Estimated by a model fitted to DFT

surrogate r2SCAN+rVV10 run on Pt2Ge(10-10)/cubic PbTiO3(110) interface (remark: this method failed a lab check: work of separation) finished: work of separation = 1.2 J/m²
surrogate r2SCAN+rVV10 run on Ni3B(010)/CoAl(110) interface finished: work of separation = 4.51 J/m²
surrogate r2SCAN+rVV10 run on Fm-3m Ca(111) on P-3m1 SrZn2P2(0001) (remark: this method failed a lab check: work of separation) finished: work of separation = 1.69 J/m²
surrogate r2SCAN+rVV10 run on Ca2ZnN2(001)/GeAsSe(001) interface finished: work of separation = 0.53 J/m²
surrogate r2SCAN+rVV10 run on InTe(111)/V2GaC(0001) interface finished: work of separation = 2.61 J/m²
surrogate r2SCAN+rVV10 run on Rh(100)/B6As(01-12) interface (remark: this method failed a lab check: work of separation) finished: work of separation = 3.87 J/m²
surrogate r2SCAN+rVV10 run on Ca3AsN(100)/LiZnN(110) interface finished: work of separation = 1.4 J/m²
surrogate r2SCAN+rVV10 run on FeAl6(100)/Tl(10-11) interface finished: work of separation = 1.11 J/m²
surrogate r2SCAN+rVV10 run on SrPd5(0001)/CoSn(20-21) interface finished: work of separation = 3.27 J/m²
surrogate r2SCAN+rVV10 run on InTe(111)/Cu3Au(100) interface finished: work of separation = 1.7 J/m²
surrogate r2SCAN+rVV10 run on I-4 Ni3P(100) on Pna21 BiInO3(010) (remark: this method failed a lab check: work of separation) finished: work of separation = 1.53 J/m²
surrogate r2SCAN+rVV10 run on YbIn(111)/NbIr3(111) interface finished: work of separation = 3.44 J/m²
surrogate r2SCAN+rVV10 run on MoN(10−11) (δ-MoN type)–Sr(111) interface (remark: this method has passed no lab check, and failed one on pairs that react) finished: work of separation = 2.27 J/m²
surrogate r2SCAN+rVV10 run on Nb4O5(100)/Pt2Si3(10-10) interface finished: work of separation = 2.71 J/m²
surrogate r2SCAN+rVV10 run on Ni3Se2(10-11)/CuAu3(111) interface finished: work of separation = 1.31 J/m²
surrogate r2SCAN+rVV10 run on LaInO3(010) (orthorhombic perovskite type)–Au(111) interface (remark: this method failed a lab check: a work of adhesion's change between two substrates) finished: work of separation = 1.47 J/m²
surrogate r2SCAN+rVV10 run on TiB2(0001)/Mg2GeO4(111) interface (remark: this method failed a lab check: work of separation) finished: work of separation = 5.12 J/m²
surrogate r2SCAN+rVV10 run on YPt2(100)/ZrPtGe(100) interface finished: work of separation = 3.74 J/m²
surrogate r2SCAN+rVV10 run on Hf3Si2(110)/AlGaAs2(100) [zincblende (110)] interface (remark: this method failed a lab check: work of separation) finished: work of separation = 2.62 J/m²
surrogate r2SCAN+rVV10 run on Zr9S2(001)/InI(010) interface (remark: this method failed a lab check: work of separation) finished: work of separation = 1.97 J/m²
surrogate r2SCAN+rVV10 run on Ti2AlN(0001)/CaHBr(001) interface (remark: this method failed a lab check: work of separation) finished: work of separation = 0.44 J/m²
surrogate r2SCAN+rVV10 run on Pt3Si(10-1)/CoPt(001) interface finished: work of separation = 3.68 J/m²
surrogate r2SCAN+rVV10 run on Os(0001)/TbN(100) interface (remark: this method failed a lab check: work of separation) finished: work of separation = 2.55 J/m²
surrogate r2SCAN+rVV10 run on Cmcm Pd3Te2(021) on Pbam Ca2SnO4(010) (remark: this method failed a lab check: work of separation) finished: work of separation = 0.98 J/m²